VB2 (10-11) on a Ca3Ti2O7 (100) substrate was studied in ML-r2SCAN+rVV10 with HSE06 band edges (remark: this method failed a lab check), where its Schottky barrier to the conduction band equals 0.5 eV. Within ML-r2SCAN+rVV10 with HSE06 band edges, Cr (100) on a Bi2Se3 (0001) substrate (remark: this method failed a lab check) is found to have a Schottky barrier to the conduction band of -0.6 eV. Pt2Si (100) on a CuBSe2 (110) substrate was studied in ML-r2SCAN+rVV10 with HSE06 band edges (remark: this method failed a lab check), where its Schottky barrier to the conduction band equals 1.6 eV. Within ML-r2SCAN+rVV10 with HSE06 band edges, ScB2 (11-20) on an InGaAs2 (100) [zincblende (110)] substrate (remark: this method failed a lab check) is found to have a Schottky barrier to the conduction band of -0.1 eV. Within ML-r2SCAN+rVV10 with HSE06 band edges, Ti6Ge5 (010) on a hexagonal MoS2 (0001) substrate (remark: this method failed a lab check) is found to have a Schottky barrier to the conduction band of 0.5 eV. WN (10-12) on a La2SiO5 (100) substrate was studied in ML-r2SCAN+rVV10 with HSE06 band edges (remark: this method failed a lab check), where its Schottky barrier to the conduction band equals 1.9 eV. Within ML-r2SCAN+rVV10 with HSE06 band edges, YSi (010) on a BeF2 (10-11) substrate (remark: this method failed a lab check) is found to have a Schottky barrier to the conduction band of 2.4 eV. δ-NbN (100) on a Na3PaF8 (001) substrate was studied in ML-r2SCAN+rVV10 with HSE06 band edges (remark: this method failed a lab check), where its Schottky barrier to the conduction band equals 0.7 eV. Mo5Si3 (100) on a PbSe (100) substrate was studied in ML-r2SCAN+rVV10 with HSE06 band edges (remark: this method failed a lab check), where its Schottky barrier to the conduction band equals -0.1 eV. Within ML-r2SCAN+rVV10 with HSE06 band edges, ThTe (110) on a GdNbO4 (110) substrate, fit 2 (remark: this method failed a lab check; 4f levels left out) is found to have a Schottky barrier to the conduction band of 0.6 eV. TiSi2 (111) [Fddd] on a LaCuOS (102) substrate was studied in ML-r2SCAN+rVV10 with HSE06 band edges (remark: this method failed a lab check), where its Schottky barrier to the conduction band equals 1.7 eV. Within ML-r2SCAN+rVV10 with HSE06 band edges, Rh (100) on an AgInTe2 (110) substrate (remark: this method failed a lab check) is found to have a Schottky barrier to the conduction band of 0.0 eV. Within ML-r2SCAN+rVV10 with HSE06 band edges, Ni (110) on a Pb2ZrTiO6 (110) [perovskite (100)] substrate (remark: this method failed a lab check) is found to have a Schottky barrier to the conduction band of 1.1 eV. Within ML-r2SCAN+rVV10 with HSE06 band edges, P42/mnm RuO2(110) on I-4 InPS4(100) (remark: this method failed a lab check) is found to have a Schottky barrier to the conduction band of 2.2 eV. Rh (110) on a Ba2ZnAs2 (010) substrate was studied in ML-r2SCAN+rVV10 with HSE06 band edges (remark: this method failed a lab check), where its Schottky barrier to the conduction band equals 0.3 eV. P42/mnm TaO2(100) on P63/mmc GaS(0001) was studied in ML-r2SCAN+rVV10 with HSE06 band edges (remark: this method failed a lab check), where its Schottky barrier to the conduction band equals 0.8 eV.